Surrogate-model predictions

Calculations on I occupying one O site and Cu on the Al sublattice side by side in α-Al2O3 with ML-HSE06 yield an energy released by the reaction Cu_Al(+1) + I_O(+1) → Cu_Al–I_O(+2) of 2.24 eV.

With ML-predicted HSE06, we obtain for a vacant Si site and the Pd_Si substitutional defect side by side in silicon a binding energy of the neutral pair of 2.36 eV.

Calculations on nitrogen replacing a germanium atom beside a bismuth atom occupying a germanium site in diamond-cubic Ge with estimated HSE06 yield a binding energy for Bi_Ge(+1) + N_Ge(-1) → Bi_Ge–N_Ge(0) of 1.32 eV.

With estimated HSE06, we obtain for a sulfur atom occupying an oxygen site paired with a Ta_Y substitution in cubic Y2O3 a binding energy for S_O(0) + Ta_Y(+1) → S_O–Ta_Y(+1) of 0.68 eV.

With ML-HSE06, we obtain for substitutional Te on the O sublattice paired with a C_i interstitial in bixbyite In2O3 a binding energy with the Fermi level at the host's own trapped hole's level of -4.16 eV.

Calculations on Br on As's site next to Zn on Ga's site in cubic GaAs with estimated HSE06 yield a binding energy (positive if they attract) (between neutral defects) of 1.71 eV.

With ML-predicted HSE06, we obtain for a single Hf vacancy in the first coordination shell of substitutional Li on the Hf site in m-HfO2 a neutral complex dissociation energy of 1.35 eV.

With ML-HSE06, we obtain for the Li-on-Zr substitution paired with Si on the O sublattice at nearest-neighbour distance in baddeleyite (ZrO2) a binding energy (positive if they attract) (between neutral defects) of 7.83 eV.

With ML-estimated HSE06, we obtain for a nearest-neighbor pair of a S atom occupying an O site and a Cd atom occupying a Zn site in InGaZnO4 (P2/m) (an ordered alloy) a defect-pair binding energy for Cd_Zn(0) + S_O(+4) → Cd_Zn–S_O(+4) of 0.08 eV.

Calculations on a complex of Fe substituting for La and a H interstitial in rhombohedral LaAlO3 (R-3c) with estimated HSE06 yield a binding energy (positive if they attract) (between neutral defects) of 3.84 eV.

Calculations on the first-neighbour pair formed by one N atom in an interstitial position and In at a site normally held by Ga in β-Ga2O3 with estimated HSE06 yield a neutral complex dissociation energy of -0.07 eV.

Calculations on La on Hf's site next to interstitial O in HfZrO4 (Pc) (an ordered alloy) with ML-predicted HSE06 yield a charge-neutral pair binding energy of 0.81 eV.

With surrogate HSE06, we obtain for Zr substituting for In in the first coordination shell of the Ti_In substitutional defect in zinc-blende InP a binding energy (positive if they attract) (Ti_In(+1) + Zr_In(+1) → Ti_In–Zr_In(+2)) of -0.27 eV.

With ML-HSE06, we obtain for the F-on-O substitution and As at a site normally held by O on neighbouring sites in wurtzite ZnO a pair binding energy at total charge +1 of 0.21 eV.

Calculations on a single Si vacancy with a single C interstitial as its nearest neighbour in SiGe, ordered as zinc blende (the real alloy is random) with estimated HSE06 yield a complex binding energy, v_Si(-2) + C_i(0) → v_Si–C_i(-2) of 2.26 eV.

With ML-HSE06, we obtain for a complex of Mg on the Cd site and an extra, interstitial K atom in zinc-blende CdTe a binding energy (positive if they attract) (Mg_Cd(0) + K_i(+1) → Mg_Cd–K_i(+1)) of 0.07 eV.

With ML-predicted HSE06, we obtain for the nearest-neighbour pair of one Lu atom in place of a host Hf atom and H at an interstitial site in HfSiO4 (I41/amd) a binding energy with pair and constituents neutral of 6.33 eV.

With ML-predicted HSE06, we obtain for Ga replacing a C atom next to a missing C atom in C (Fd-3m) a complex binding energy, Ga_C(-1) + v_C(-1) → Ga_C–v_C(-2) of 5.99 eV.

Calculations on the nearest-neighbour configuration of a single N interstitial and Lu occupying one Si site in β-Si3N4 with estimated HSE06 yield a binding energy of the pair in charge state -1 of 0.62 eV.

Calculations on the Nb_B-Si_B complex in h-BN (P63/mmc) with ML-estimated HSE06 yield a binding energy of the complex formed via Nb_B(-1) + Si_B(-1) → Nb_B–Si_B(-2) of 0.92 eV.

Calculations on the O_N-Fe_i pair in sinoite (Si2N2O) with ML-predicted HSE06 yield an energy gain upon O_N(-2) + Fe_i(0) → O_N–Fe_i(-2) of 2.02 eV.

With ML-estimated HSE06, we obtain for the nearest-neighbour configuration of Ag at a site normally held by Si and the P_Si substitutional defect in alpha-quartz SiO2 (P3221) a binding energy (positive if they attract) (Fermi level at the valence band's top) of 0.19 eV.

With ML-estimated HSE06, we obtain for the Ba_Ga-V_Ga pair in wurtzite GaN an equilibrium binding energy at mid-gap of 2.08 eV.

With ML-estimated HSE06, we obtain for an extra Ni atom between lattice sites in the first coordination shell of interstitial Cu in 4H-SiC a binding energy (attraction positive) for Cu_i(+1) + Ni_i(0) → Cu_i–Ni_i(+1) of 0.51 eV.

With ML-estimated HSE06, we obtain for a nearest-neighbor pair of P substituting for Mo and a Ga atom occupying a S site in 2H-MoS2 (P63/mmc) a pair binding energy for a Fermi level at mid-gap of 0.94 eV.

Calculations on one B atom in place of a host Cu atom in the first coordination shell of an interstitial Na atom in cuprite Cu2O with ML-estimated HSE06 yield a complex binding energy, B_Cu(0) + Na_i(+1) → B_Cu–Na_i(+1) of 0.25 eV.

With ML-HSE06, we obtain for the nearest-neighbour pair of a single Cd atom replacing Ge and Ga occupying one Ge site in rutile GeO2 (P42/mnm) a stabilization energy of the pair in Cd_Ge(+1) + Ga_Ge(0) → Cd_Ge–Ga_Ge(+1) of 0.56 eV.

With ML-predicted HSE06, we obtain for an interstitial Cl atom and the C-on-O substitution on neighbouring sites in hexagonal La2O3 a binding energy with the Fermi level at the conduction band's bottom of 0.13 eV.

Calculations on Re on Mg's site next to interstitial Mg in MgO (Fm-3m) with ML-predicted HSE06 yield a binding energy, neutral complex from neutral partners of 2.14 eV.

Calculations on carbon in place of one oxygen atom next to fluorine replacing an oxygen atom in rutile TiO2 (P42/mnm) with estimated HSE06 yield a binding energy with pair and constituents neutral of 0.66 eV.

Calculations on Ca on W's site next to interstitial vanadium (V, which isn't a vacancy) in 2H-WS2 (P63/mmc) with estimated HSE06 yield an association energy (Ca_W[2-] + vanadiumᵢ[+] -> (Ca_W–vanadiumᵢ)[-], positive means attraction) of 1.45 eV.

Calculations on interstitial Li with an extra N atom between lattice sites as its nearest neighbour in zinc-blende GaP (F-43m) with surrogate HSE06 yield a binding energy when E_F lies at the valence band's top of 0.03 eV.